Compound & Symmetry & Case & Theory & Remark & Result \\
\hline
junction between Sr$_{0.5}$Ba$_{0.5}$ZrO$_3$ and Pb$_{0.5}$Ba$_{0.5}$HfO$_3$ (substrate: LaScO$_3$(001)) & - & - & an ML model of a dielectric-dependent hybrid+SOC & this method failed a lab check & band offset CBM(Ba$_{0.5}$Pb$_{0.5}$HfO$_3$) − CBM(Ba$_{0.5}$Sr$_{0.5}$ZrO$_3$) -0.54 eV \\
VP$_4$/6H-SiC (0001) Schottky contact & - & - & ML-DFT-r2SCAN & - & interface energy E$_{int}$ 1.70 J m⁻² \\
Ca4As2Se & Cmce & - & ML-r2SCAN, over all directions & - & effective mass of electrons 0.52 m_e \\
Al$_5$CaInTh$_4$ & P-6m2, no. 187 & - & ML-DFT-r2SCAN & - & incompressibility 70 GPa \\
GaN/Si$_{0.7}$Zn$_{0.3}$O$_{1.7}$ interface & - & - & ML-r2SCAN with hybrid band edges & a learned potential made the glass; this method failed a lab check & conduction band offset (Si$_{0.7}$Zn$_{0.3}$O$_{1.7}$ relative to GaN) 2.64 eV \\
FeNiZn & P3m1, no. 156 & - & ML-DFT-r2SCAN & - & modulus of rigidity 59 GPa \\
BaCl$_8$Zn$_2$ & C2, no. 5 & - & ML-DFT-r2SCAN & - & effective mass of electrons 5.8 m_e \\
PrCu2O4 & C2/c & at 300 K & ML-DFT-r2SCAN & - & k$_L$ (no isotope scattering) 14.2 W m-1 K-1 \\
GaN/In$_{0.8}$Sn$_{0.2}$O$_{1.6}$ interface & - & - & ML-r2SCAN with hybrid band edges & a learned potential made the glass; this method failed a lab check & conduction band offset (In$_{0.8}$Sn$_{0.2}$O$_{1.6}$ relative to GaN) -1.52 eV \\
BSiAlON glass (18.7 at.% B, 14.6 at.% Si, 8.3 at.% Al, 35.6 at.% O and 22.8 at.% N) & - & - & ML-r2SCAN+rVV10 & a learned potential made the glass & formation energy E$_f$ -2.05 eV atom⁻¹ \\
(100)-oriented Ca$_3$Hf$_2$O$_7$ surface & I4/mmm, no. 139 & from the bulk band edges & ML-DFT-HSE06 & - & VBM depth below vacuum 5.52 eV \\
(100)-oriented CdMg$_4$Te$_5$ surface & P2$_1$, no. 4 & - & ML-r2SCAN+rVV10 & - & VBM depth below vacuum 6.14 eV \\
(1-20)-oriented Br$_2$CaCl$_2$Te$_2$V surface & P-1, no. 2 & - & ML-r2SCAN+D4 & - & surface energy 0.18 J m⁻² \\
cubic PbSe (110) grown on cubic CeO$_2$ (111) & - & - & ML-r2SCAN+rVV10 with HSE06 band edges & - & band offset VBM(PbSe) − VBM(CeO$_2$) 2.56 eV \\
monolayer WSi$_2$N$_4$ on a NbC (100) electrode & - & - & ML-r2SCAN+rVV10 & - & unrelaxed work of separation W$_{sep}$ 0.43 J m⁻² \\
(111)-oriented MgMn$_3$Te$_4$ surface & P-4m2, no. 115 & from the bulk band edges & ML-DFT-r2SCAN & - & VBM depth below vacuum 5.86 eV \\
titanium silicon yttrium oxide glass (Si/(Ti+Si+Y) = 0.22, Y/(Ti+Si+Y) = 0.06) & - & - & an ML model of a learned potential & - & volumetric mass density 3.85 g/cm³ \\
Cs8CdSn2Hg3Ge2Te16 & P-1 & - & ML-r2SCAN+rVV10 & - & isotope-pure κ$_{ph}$ at T = 300 K, averaged over directions (BTE, r2SCAN) 0.240 W m-1 K-1 \\
KNa2GaO3 & Pnma & - & ML-DFT-HSE06 & - & high-frequency dielectric constant 2.71 \\
LiO$_3$ScSr & P2$_1$/c, no. 14 & for T = 300 K & ML-DFT-r2SCAN & - & k$_L$ (no isotope scattering) 4.2 W m-1 K-1 \\
Te–Se glass (42 at.% Te and 58 at.% Se) & - & - & ML-r2SCAN+rVV10 & a learned potential made the glass & volumetric mass density 5.02 g/cm³ \\
(103)-oriented Ag$_2$Au$_8$LiPd$_3$Sc$_4$ surface & P4/mmm, no. 123 & - & ML-DFT-r2SCAN & - & surface energy 1.20 J m⁻² \\
NiIrS4 & P21/c & - & ML-DFT-r2SCAN & - & heat of formation -0.43 eV atom⁻¹ \\
cubic PtP$_2$ (110) grown on TiO$_2$ (100) [P4$_2$/mnm] & - & - & ML-r2SCAN+rVV10 with HSE06 band edges & - & band offset VBM(PtP$_2$) − VBM(TiO$_2$) 2.13 eV \\